crystal	space group	functional	remark	result
Nb3Ir on GaN(000-1)	-	ML-r²SCAN with HSE06 band edges	this method failed a lab check	electron injection barrier 0.9 eV
Y4Ir13Si9	Pmmn, orthorhombic	ML-r2SCAN meta-GGA	-	bulk modulus K 220 GPa